Calculated results with some random noise added

At the approximate HSE06 level, a magnesium atom occupying a silicon site paired with a silicon atom occupying a nitrogen site in beta-Si3N4 shows a transition level for 0/-1 relative to the VBM of 3.86 eV.
According to approximate HSE06, Hf migration by the interstitial mechanism in WSe2 (space group P63/mmc) (bulk 2H, charge +2, unpaired electrons: 2) (remark: r2SCAN's barrier changed by -0.15 eV from the smaller supercell to the larger, so it may not be converged in the cell's size) has a hopping barrier for long-range diffusion (within the (0 0 1) plane) of 1.29 eV.